triclinic K14Rb15Ce8GeS32 in P-1
functional: ML-HSE06
estimated Eg^dir (with SOC): 1.29 eV